However they are worded, all statements below give machine-learned estimates of the named method's results, not calculations or measurements. Some random noise has been added.

The ML-predicted HSE06 prediction for the binding energy (drop in energy from two distant neutral defects to one neutral pair) of one Ga atom in place of a host Te atom as a nearest neighbour of the P_Mo substitutional defect in monolayer MoTe2 is about 1.8 eV.
The table lists the ML-predicted HSE06 neutral-state binding energy for ZrSiO4 containing interstitial Hf and interstitial O as nearest neighbours as 5.7 eV.
With the ML-predicted HSE06 functional, the neutral-pair binding energy for an extra Ni atom between lattice sites and S at a site normally held by O on neighbouring sites in wurtzite ZnO works out to -0.1 eV.
System: the Cr-on-N substitution adjacent to H at an interstitial site in orthorhombic Si2N2O (remark: all defects neutral); functional: ML-predicted HSE06; defect-defect binding energy: about 4.2 eV.
Turning to a defect pair in orthorhombic Si2N2O with an extra Ni atom between lattice sites next to S on the O sublattice, the ML-predicted HSE06 pair binding energy (energy of the isolated neutral defects minus that of the neutral pair) amounts to about 0.5 eV.
The ML-predicted HSE06 number for the neutral complex binding energy of Li substituting for B in the first coordination shell of the Li_i defect in cubic BN is 5.44 eV.
ML-predicted HSE06 predicts the pair dissociation energy (energy needed to split the neutral pair into isolated neutral defects) for Ni at an interstitial site adjacent to Bi substituting for S in bulk 2H-WS2 to be about 0.8 eV.
The predicted neutral complex binding energy for a pair of adjacent defects in wurtzite GaN comprising Cr occupying one Ga site and the Sc interstitial, using ML-predicted HSE06, is 0.6 eV.
Using ML-predicted HSE06, we find that the binding energy (separated minus paired, all defects neutral) for the first-neighbour pair formed by a single Li interstitial and a single Li interstitial in GaN is 0.98 eV.
For the defect-pair binding energy (all species neutral, positive for attraction) of the first-neighbour pair formed by H substituting for As and the N-on-As substitution in zinc-blende GaAs, ML-predicted HSE06 yields -0.1 eV.
